GaVO4 (Pnc2); ML-DFT-HSE06; estimated band gap: 3.43 eV
glassy Ga6Sb51Se26Te17; ML-DFT-HSE06 (remark: a learned potential made the glass); estimated gap without tail states: 1.36 eV